Estimates from a network trained on simulations for possibly hypothetical materials (not first-principles results):

ML-r2SCAN with HSE06 band edges predicts that a ScPd contact on Si(111), with Zn segregated at the interface (remark: this method failed a lab check) has an electron barrier height of 0.36 eV.

ML-r2SCAN with HSE06 band edges predicts that a VP4 contact on Si(111) (remark: this method failed a lab check) has an electron barrier height of 0.40 eV.

ML-r2SCAN with HSE06 band edges gives a TiNi2Ga contact on GaN(0001) (remark: this method failed a lab check) an electron barrier height of 0.75 eV.

ML-r2SCAN with HSE06 band edges gives V2C on β-Ga2O3(100) (remark: this method failed a lab check) an electron barrier height of 0.21 eV.

ML-r2SCAN with HSE06 band edges predicts that LaB6 on O-terminated diamond(111) (remark: this method failed a lab check) has an electron barrier height of 2.78 eV.

ML-r2SCAN with HSE06 band edges predicts that CaMg2 on CdZnTe2(110) (remark: this method failed a lab check) has an electron barrier height of 0.13 eV.

ML-r2SCAN with HSE06 band edges gives a Pt3In contact on Ga2AsP(001) (remark: this method failed a lab check) an electron barrier height of 1.17 eV.

ML-r2SCAN with HSE06 band edges gives a Nb3Ir contact on Si(110) (remark: this method failed a lab check) an electron barrier height of 0.45 eV.

ML-r2SCAN with HSE06 band edges predicts that a Pt5Ga3 contact on c-BN(110) (remark: this method failed a lab check) has an electron barrier height of 2.72 eV.

ML-r2SCAN with HSE06 band edges predicts that a V3Rh contact on β-Ga2O3(001) (remark: this method failed a lab check) has an electron barrier height of 0.03 eV.

ML-r2SCAN with HSE06 band edges predicts that a Ta2AlC contact on 4H-SiC(000-1) (remark: this method failed a lab check) has an electron barrier height of 0.32 eV.

ML-r2SCAN with HSE06 band edges predicts that TaPd2 on Ge(110) (remark: this method failed a lab check) has an electron barrier height of 0.57 eV.

ML-r2SCAN with HSE06 band edges predicts that a Pt2Sn3 contact on GaN(10-10) (remark: this method failed a lab check) has an electron barrier height of 1.25 eV.

ML-r2SCAN with HSE06 band edges gives Au3Zn on 6H-SiC(0001) (remark: this method failed a lab check) an electron barrier height of 1.36 eV.

ML-r2SCAN with HSE06 band edges predicts that a LaIr2 contact on diamond(110) (remark: this method failed a lab check) has an electron barrier height of 4.07 eV.

ML-r2SCAN with HSE06 band edges predicts that MnSi on H-terminated diamond(110) (remark: this method failed a lab check) has an electron barrier height of 4.91 eV.

ML-r2SCAN with HSE06 band edges gives a ZrAg contact on Ga2AsSb(001) (remark: this method failed a lab check) an electron barrier height of -0.02 eV.

ML-r2SCAN with HSE06 band edges gives a V2P contact on AlAs(001) (remark: this method failed a lab check) an electron barrier height of 0.92 eV.

ML-r2SCAN with HSE06 band edges gives a NbS contact on 3C-SiC(100) (remark: this method failed a lab check) an electron barrier height of 0.10 eV.

ML-r2SCAN with HSE06 band edges gives ZrNi2Ga on CdSe(000-1) (remark: this method failed a lab check) an electron barrier height of 0.07 eV.

ML-r2SCAN with HSE06 band edges predicts that a NiSi2 contact on diamond(110) (remark: this method failed a lab check) has an electron barrier height of 4.40 eV.

ML-r2SCAN with HSE06 band edges gives PdCu on SiGe(110) (remark: this method failed a lab check) an electron barrier height of 0.72 eV.

ML-r2SCAN with HSE06 band edges gives a TiCu2Al contact on Ge(110) (remark: this method failed a lab check) an electron barrier height of 0.39 eV.

ML-r2SCAN with HSE06 band edges predicts that a Ti3Rh5 contact on diamond(111) (remark: this method failed a lab check) has an electron barrier height of 4.10 eV.

ML-r2SCAN with HSE06 band edges predicts that a PdZn contact on InGaAs2(110) (remark: this method failed a lab check) has an electron barrier height of -0.04 eV.

ML-r2SCAN with HSE06 band edges gives an Ir2P contact on Ge(110) (remark: this method failed a lab check) an electron barrier height of 0.54 eV.

ML-r2SCAN with HSE06 band edges predicts that NbGa3 on GaN(10-10) (remark: this method failed a lab check) has an electron barrier height of 0.80 eV.

ML-r2SCAN with HSE06 band edges predicts that a LaSi contact on AlN(000-1) (remark: this method failed a lab check) has an electron barrier height of 2.71 eV.

ML-r2SCAN with HSE06 band edges predicts that a TiPt3 contact on β-Ga2O3(100) (remark: this method failed a lab check) has an electron barrier height of 0.64 eV.

ML-r2SCAN with HSE06 band edges predicts that a Cu2Sb contact on Si(110), with W segregated at the interface (remark: this method failed a lab check) has an electron barrier height of 0.53 eV.

ML-r2SCAN with HSE06 band edges predicts that a LuB2 contact on Si(111) (remark: this method failed a lab check) has an electron barrier height of 0.36 eV.

ML-r2SCAN with HSE06 band edges predicts that a Lu contact on GaN(10-10) (remark: this method failed a lab check) has an electron barrier height of 0.67 eV.